Estimated by a model fitted to DFT

With ML-predicted HSE06, we obtain for the La-on-Ga substitution next to an interstitial Ga atom in wurtzite GaN a binding energy (positive if they attract) (La_Ga(0) + Ga_i(+3) → La_Ga–Ga_i(+3)) of 0.96 eV.

With ML-predicted HSE06, we obtain for the Ta-on-Zr substitution paired with substitutional Ag on the Hf site at nearest-neighbour distance in Hf0.5Zr0.5O2 in hafnia's polar orthorhombic form, with Hf and Zr in alternate (001) planes an association energy for Ag_Hf(-3) + Ta_Zr(+1) → Ag_Hf–Ta_Zr(-2) of 0.68 eV.

Calculations on the 1NN complex of Fe at a site normally held by C with substitutional Te on the C site in cubic diamond (C) with surrogate HSE06 yield a binding energy (positive if they attract) (Fe_C(0) + Te_C(0) → Fe_C–Te_C(0)) of 3.17 eV.

With ML-HSE06, we obtain for Sn at a site normally held by Hf adjacent to Ti occupying one Hf site in o-HfO2 [Pca21] a reaction energy gain for Sn_Hf(-2) + Ti_Hf(-1) → Sn_Hf–Ti_Hf(-3) of -0.04 eV.